SrNbVO6 (space group P312); ML-HSE; high-frequency dielectric constant 4.39
Sc3YO6 (space group R-3), neutral missing Sc atom (VSc), Sc-rich growth conditions; ML-r²SCAN; formation enthalpy 13.71 eV